Formula  Symmetry  System  Theory  Formation energy of a pair of neighbouring anti-site defects [eV]
Ni2Sb  P4/nmm  Ni and Sb on each other's sites, charge: 0  ML-r²SCAN  2.9
platinum dioxide (PtO2)  P4_2/mnm  Pt–O exchange defect, charge: 0  ML-r²SCAN  7.9
LaRh3  R-3m  La–Rh exchange defect, charge: 0  ML-r²SCAN  2.3
cadmium silicon arsenide (CdSiAs2)  Pna2_1  As–Si exchange defect, charge: 0  ML-r²SCAN  1.8
Pt5ZnP  P4/mmm  Pt–Zn exchange defect, charge: 0  ML-r²SCAN  1.5
Hf2Zn  I4/mmm  Hf–Zn exchange defect, charge: 0  ML-r²SCAN  1.9
Ag6Y  R-3m  Ag–Y exchange defect, charge: 0  ML-r²SCAN  1.0
MoNi2  Immm  Ni and Mo on each other's sites, charge: 0  ML-r²SCAN  1.5
MgScZr2C4  Imma  Mg–Zr exchange defect, charge: 0  ML-r²SCAN  0.6
KBa2IO6  Fm-3m  Ba–K exchange defect, charge: 0  ML-r²SCAN  1.3
ZrNi2  Cmcm  Ni and Zr on each other's sites, charge: 0  ML-r²SCAN  2.2
Ti6Si5  Ibam  Si–Ti exchange defect, charge: 0  ML-r²SCAN  3.6